Estimated by a model fitted to DFT

monoclinic hafnium oxide (P21/c), (Co_i–B_Hf) defect complex / ML-predicted HSE (remark: shallow levels aren't counted) / ε(3+/2+) − Ev: 0.19 eV
cadmium telluride (CdTe) (F-43m), vacancy-mediated S diffusion on the Te sublattice, zinc-blende, neutral / surrogate HSE / migration barrier: 1.66 eV
4H-SiC (P63mc), B on Si's site next to interstitial Be / surrogate HSE (remark: shallow levels aren't counted) / ε(+/−) − Ev: 2.76 eV
IGZO (InGaZnO4) (P2/m), interstitial vanadium atom adjacent to a Fe substitutional on Ga, ordered alloy phase / surrogate HSE / pair binding energy (Fermi level at the valence band maximum, > 0 is attractive): -0.18 eV
cubic ceria, (Mg_Ce–C_O) defect complex / estimated HSE / pair binding energy (C_O^{6+} + Mg_Ce^{0} → (C_O-Mg_Ce)^{6+}, > 0 is attractive): 1.81 eV
ordered Hf0.5Zr0.5O2 (Pc), (Sr_Hf–Cd_Zr) defect complex, ordered alloy phase / surrogate HSE (remark: shallow levels aren't counted) / Ec − ε(+/0): 4.96 eV
rutile GeO2 (P42/mnm), Nb on Ge's site next to interstitial Fe / estimated HSE / pair binding energy (Nb_Ge^{+} + Fe_i^{2+} → (Nb_Ge-Fe_i)^{3+}, > 0 is attractive): -0.52 eV
sphalerite zinc telluride, (Li_Zn–Ga_Zn) defect complex / surrogate HSE / pair binding energy (Ga_Zn^{+} + Li_Zn^{-} → (Ga_Zn-Li_Zn)^{0}, > 0 is attractive): 0.38 eV
diamond cubic silicon, (Cu_i–Co_i) defect complex / estimated HSE / pair binding energy (Co_i^{+} + Cu_i^{0} → (Co_i-Cu_i)^{+}, > 0 is attractive): 0.29 eV
gallium oxide (Ga2O3) (C2/m), H_i migration, β-phase, -1 charge state / ML-predicted HSE / migration barrier: 0.99 eV
alpha-germanium, (Mn_i–Cl_Ge) defect complex / ML-estimated HSE / pair binding energy (Cl_Ge^{0} + Mn_i^{0} → (Cl_Ge-Mn_i)^{0}, > 0 is attractive): 1.8 eV
cubic yttrium oxide (Ia-3), (Li_i–Hf_Y) defect complex / ML-HSE (remark: shallow levels aren't counted) / ε(+/0) − Ev: 5.07 eV
Y3Al5O12 (Ia-3d), In migration by the interstitial mechanism, garnet, charge +1 / ML-HSE / migration barrier: 0.67 eV
alpha-alumina, (F_i–Ba_Al) defect complex / ML-predicted HSE / pair binding energy (Fermi level at the valence band maximum, > 0 is attractive): 0.67 eV
carbon (C) (Fd-3m), (H_i–Ti_C) defect complex / surrogate HSE / pair binding energy (Ti_C^{0} + H_i^{+} → (Ti_C-H_i)^{+}, > 0 is attractive): 1.36 eV
sinoite (disilicon dinitride oxide), (Sr_Si–Al_Si) defect complex / estimated HSE / pair binding energy (Al_Si^{-} + Sr_Si^{2-} → (Al_Si-Sr_Si)^{3-}, > 0 is attractive): -1.35 eV